Machine-learning estimates, not calculations

At the estimated r2SCAN+rVV10 level, hexagonal ScB2(11-20) on top of TiSi2(010) [Cmcm] shows an interface separation energy of 3.46 J m⁻².
According to estimated r2SCAN+rVV10, tetragonal TaMoN(001) on top of cubic Ba3SnO(110) has an interface separation energy of 0.69 J m⁻².
According to estimated r2SCAN+rVV10, hexagonal MoP(10-10) on top of cubic YPo(100) has an interface separation energy of 2.66 J m⁻².
According to estimated r2SCAN+rVV10, cubic Sr3SnO(110) on top of tetragonal In(101) has an interface separation energy of 1.12 J m⁻².
At the estimated r2SCAN+rVV10 level, hexagonal SrPd5(10-10) on top of hexagonal Pd2Si(10-10) shows an interface separation energy of 3.4 J m⁻².
According to estimated r2SCAN+rVV10, orthorhombic Cr3C2(001) on top of rhombohedral LiPb(11-20) has an interface separation energy of 2.15 J m⁻².
According to estimated r2SCAN+rVV10, P6/mmm SrPd5(0001) on R-3m Pt3Te4(0001) has an interface separation energy of 1.95 J m⁻².
According to estimated r2SCAN+rVV10, rhombohedral Ba2BiSbO6(01-12) on top of cubic PbSe(110) has an interface separation energy of 0.87 J m⁻².
According to estimated r2SCAN+rVV10, cubic PtIn2(110) on top of cubic ZnTe(100) (remark: this method failed a lab check: work of separation) has an interface separation energy of 0.89 J m⁻².
At the estimated r2SCAN+rVV10 level, P6/mmm ScB2(11-20) on I-42m Cu2WS4(001) (remark: this method failed a lab check: work of separation) shows an interface separation energy of 1.19 J m⁻².
At the estimated r2SCAN+rVV10 level, orthorhombic W2C(010) on top of orthorhombic PdF4(010) (remark: this method failed a lab check: work of separation) shows an interface separation energy of 5.64 J m⁻².
At the estimated r2SCAN+rVV10 level, cubic Mo3Ga(110) on top of cubic NiAl(110) shows an interface separation energy of 4.29 J m⁻².